Rough figures, taken from calculations and perturbed at random.

Estimated E(0/1-) - E_VBM for an aluminum–aluminum defect pair (Al_B–Al_B) in hexagonal BN (remark: Al_B–Al_B(0) has rearranged away from the named sites; Al_B–Al_B(-1) has rearranged away from the named sites) (approximate DFT-HSE06): about 4.8 eV.
The approximate DFT-HSE06 binding energy of the complex for neutral pair from neutral constituents (positive means attraction) for a hydrogen–fluorine defect pair (H_i–F_O) in InGaZnO4 (P2/m, modeled as an ordered alloy) is 0.06 eV.
In the approximate DFT-r2SCAN description of O_i diffusion in Nb, the 3D migration barrier is 1.1 eV.
The table lists the approximate r2SCAN+rVV10 with HSE06 band edges p-type barrier height for Pm-3m ScPd3(110) on P213 ZrOS(110) (remark: this method failed a lab check: a barrier's change between two metals on one substrate) as 3.06 eV.
With exchange and correlation described by approximate r2SCAN (VASP, relaxed), the energy change on segregation from the bulk for the amorphous Ti0.50(Si,Ge)0.50 contact to Si0.5Ge0.5 with Ge replaced by Ga at film site 10 (neighbouring atoms 3 Ti, 1 Ge and 3 Si, sample 7) is -1.03 eV.
Q: What is the approximate DFT-r2SCAN segregation free energy at grain boundaries (ΔF_seg) for Cu with Os in solid solution (550 K)? A: -0.32 eV.
For a system consisting of a Σ13(510) grain boundary in Mo with C in hole 1 and C for its tight atom, the approximate r2SCAN (VASP, on a learned potential's structure, cutoff ev: 450, mesh ang: 32, semicore: True) segregation energy per point defect is -1.7 eV.
With exchange and correlation described by approximate PBE0, the binding energy of the complex for (Be_Ga–V_Ga)^4- from Be_Ga^1- + V_Ga^3- (positive means attraction) for Be on Ga's site next to a vacancy of Ga in beta-Ga2O3 (C2/m) (remark: Be_Ga–v_Ga(-4) may not be converged; Be_Ga–v_Ga can rearrange into a lower defect; v_Ga can rearrange into a lower defect) is -1.10 eV.
For reference, the approximate PBE0 E(0/1-) - E_VBM for a vacancy–gallium defect pair (V_Al–Ga_Al) in AlN (remark: Ga_Al–v_Al can rearrange into a lower defect) is 2.58 eV.
Method: approximate HSE06 with spin–orbit coupling; property: conduction band discontinuity ΔEc (positive if higher in CdS0.9375Te0.0625); structure: the indium phosphide/CdSTe (Te content 6.25%) heterojunction on InP(110) (remark: this method failed a lab check: barrier for electrons); value: 0.01 eV.
